ML-r2SCAN+rVV10 with HSE06 band edges gives the Sb(0001)–SnO(001) interface a barrier height Φ$_{Bn}$ of -0.08 eV. ML-r2SCAN+rVV10 with HSE06 band edges gives the Ir(001)–CaO(110) interface a barrier height Φ$_{Bn}$ of 2.49 eV. ML-r2SCAN+rVV10 with HSE06 band edges predicts that Co(0001) on Ta2O5(111) (B-type pentoxide structure) has a barrier height Φ$_{Bn}$ of 1.12 eV. ML-r2SCAN+rVV10 with HSE06 band edges gives Ba(110) on LaScO3(010) (orthorhombic perovskite structure) a barrier height Φ$_{Bn}$ of 1.63 eV. ML-r2SCAN+rVV10 with HSE06 band edges predicts that Al(111) on KTaO3(110) (cubic perovskite structure) has a barrier height Φ$_{Bn}$ of -0.56 eV. ML-r2SCAN+rVV10 with HSE06 band edges gives the CuZn(110)–CaMoO$_4$(001) interface a barrier height Φ$_{Bn}$ of 0.60 eV. ML-r2SCAN+rVV10 with HSE06 band edges predicts that Fe(110) on HfGeO4(001) (scheelite structure) has a barrier height Φ$_{Bn}$ of 2.04 eV. ML-r2SCAN+rVV10 with HSE06 band edges gives the Cd(0001)–Y$_2$SiO$_5$($\bar{1}$11) interface a barrier height Φ$_{Bn}$ of 2.81 eV. ML-r2SCAN+rVV10 with HSE06 band edges gives Nb(110) on Si-ended La2SiO5(010) (X1 oxyorthosilicate structure) a barrier height Φ$_{Bn}$ of 1.64 eV. ML-r2SCAN+rVV10 with HSE06 band edges gives the Ag(001)–BaO-ended BaZrO$_3$(001) interface a barrier height Φ$_{Bn}$ of 2.17 eV. ML-r2SCAN+rVV10 with HSE06 band edges predicts that Mo(110) on PbO(001) (litharge structure) has a barrier height Φ$_{Bn}$ of 0.60 eV. ML-r2SCAN+rVV10 with HSE06 band edges gives the Al$_3$Sc(111)–polar orthorhombic hafnia-structured ZrO$_2$(110) interface a barrier height Φ$_{Bn}$ of 1.42 eV. ML-r2SCAN+rVV10 with HSE06 band edges predicts that the Cd(0001)–tetragonal zirconia-structured ZrO$_2$(101) interface has a barrier height Φ$_{Bn}$ of 1.18 eV. ML-r2SCAN+rVV10 with HSE06 band edges gives the Ba(110)–Sr-ended SrZrO$_3$(101) interface a barrier height Φ$_{Bn}$ of 0.67 eV. ML-r2SCAN+rVV10 with HSE06 band edges predicts that the TiN(001)–β-gallia-structured Al$_2$O$_3$(100) interface has a barrier height Φ$_{Bn}$ of 1.46 eV. ML-r2SCAN+rVV10 with HSE06 band edges predicts that the Ir(111)–ZnO(11$\bar{2}$0) interface has a barrier height Φ$_{Bn}$ of 0.43 eV. ML-r2SCAN+rVV10 with HSE06 band edges gives the Mo(110)–Sr-ended SrSnO$_3$(010) interface a barrier height Φ$_{Bn}$ of -0.13 eV. ML-r2SCAN+rVV10 with HSE06 band edges gives the Ba(110)–MgO(001) interface a barrier height Φ$_{Bn}$ of 2.09 eV. ML-r2SCAN+rVV10 with HSE06 band edges gives the Ta(110)–CaWO$_4$(001) interface a barrier height Φ$_{Bn}$ of 1.18 eV. ML-r2SCAN+rVV10 with HSE06 band edges predicts that Cd(0001) on SiO2(101) (α-cristobalite structure) has a barrier height Φ$_{Bn}$ of 3.33 eV. ML-r2SCAN+rVV10 with HSE06 band edges gives the Tl(0001)–Si-ended La$_2$SiO$_5$(010) interface a barrier height Φ$_{Bn}$ of 2.01 eV. ML-r2SCAN+rVV10 with HSE06 band edges predicts that Ga(010) on BeAl2O4(100) (olivine structure) has a barrier height Φ$_{Bn}$ of 4.61 eV. ML-r2SCAN+rVV10 with HSE06 band edges predicts that In(101) on LaOBr(001) (matlockite structure) has a barrier height Φ$_{Bn}$ of 1.23 eV. ML-r2SCAN+rVV10 with HSE06 band edges gives the Cr(110)–LiNbO$_3$(11$\bar{2}$0) interface a barrier height Φ$_{Bn}$ of 0.71 eV. ML-r2SCAN+rVV10 with HSE06 band edges predicts that the Os(0001)–BaO-ended BaZrO$_3$(001) interface has a barrier height Φ$_{Bn}$ of 2.42 eV. ML-r2SCAN+rVV10 with HSE06 band edges gives the Re(0001)–YVO$_4$(100) interface a barrier height Φ$_{Bn}$ of 0.46 eV. ML-r2SCAN+rVV10 with HSE06 band edges predicts that the Pb(111)–BeAl$_2$O$_4$(101) interface has a barrier height Φ$_{Bn}$ of 4.52 eV. ML-r2SCAN+rVV10 with HSE06 band edges predicts that the Mo(110)–LaScO$_3$(100) interface has a barrier height Φ$_{Bn}$ of 1.66 eV. ML-r2SCAN+rVV10 with HSE06 band edges gives the Cr(110)–CaO(001) interface a barrier height Φ$_{Bn}$ of 2.04 eV. ML-r2SCAN+rVV10 with HSE06 band edges predicts that the Sr(001)–Sr-ended SrHfO$_3$(101) interface has a barrier height Φ$_{Bn}$ of 1.17 eV. ML-r2SCAN+rVV10 with HSE06 band edges gives the Ru(0001)–Ca-ended CaTiO$_3$(010) interface a barrier height Φ$_{Bn}$ of 1.05 eV. ML-r2SCAN+rVV10 with HSE06 band edges predicts that the K(110)–SrO(001) interface has a barrier height Φ$_{Bn}$ of 1.51 eV.